amorphous Si59B32Li9 oxide by ML-r2SCAN meta-GGA (remark: a learned potential made the glass) -> static dielectric constant 4.08
Nb42Sn26S32 glass (at.%) by ML-r2SCAN meta-GGA (remark: a learned potential made the glass) -> static dielectric constant 22.9
Al2O3–La2O3–HfO2 glass (38.1 mol% Al2O3, 31.4 mol% La2O3, 30.5 mol% HfO2) by ML-r2SCAN meta-GGA (remark: a learned potential made the glass) -> static dielectric constant 16.8
amorphous Fe71Ca29 oxide by ML-r2SCAN meta-GGA (remark: a learned potential made the glass) -> static dielectric constant 13.8
amorphous Nb93Ca7 oxynitride with 60% N by ML-r2SCAN meta-GGA (remark: a learned potential made the glass) -> static dielectric constant 31.7
amorphous P47Se53 by ML-r2SCAN meta-GGA (remark: a learned potential made the glass) -> static dielectric constant 9.6
In2O3–ZnO–Nb2O5 glass (56.1 mol% In2O3, 37.4 mol% ZnO, 6.5 mol% Nb2O5) by ML-r2SCAN meta-GGA (remark: a learned potential made the glass) -> static dielectric constant 17.1
In10Si45Te45 glass (at.%) by ML-r2SCAN meta-GGA (remark: a learned potential made the glass) -> static dielectric constant 15.2
In2O3-ZnO-Ga2O3 glass (molar ratio 35.7:57.1:7.1) by ML-r2SCAN meta-GGA (remark: a learned potential made the glass) -> static dielectric constant 14.6
amorphous Si87N13 oxide by ML-r2SCAN meta-GGA (remark: a learned potential made the glass) -> static dielectric constant 4.07
amorphous Mg85Si11Ca4 oxide by ML-r2SCAN meta-GGA (remark: a learned potential made the glass) -> static dielectric constant 9.6
Si0.86B0.14O0.34N1.06 glass by ML-r2SCAN meta-GGA (remark: a learned potential made the glass) -> static dielectric constant 7.19
ZrO2–Ga2O3–TiO2 glass (66.7 mol% ZrO2, 21.2 mol% Ga2O3, 12.1 mol% TiO2) by ML-r2SCAN meta-GGA (remark: a learned potential made the glass) -> static dielectric constant 19.5
SnO2–TiO2–ZnO–ZrO2 glass (65 mol% SnO2, 19 mol% TiO2, 10 mol% ZnO, 6 mol% ZrO2) by ML-r2SCAN meta-GGA (remark: a learned potential made the glass) -> static dielectric constant 16.7
Si0.6Al0.25B0.15O1.49N0.2 glass by ML-r2SCAN meta-GGA (remark: a learned potential made the glass) -> static dielectric constant 4.92
ZnO–WO3–B2O3 glass (62.4 mol% ZnO, 31.7 mol% WO3, 5.8 mol% B2O3) by ML-r2SCAN meta-GGA (remark: a learned potential made the glass) -> static dielectric constant 11.2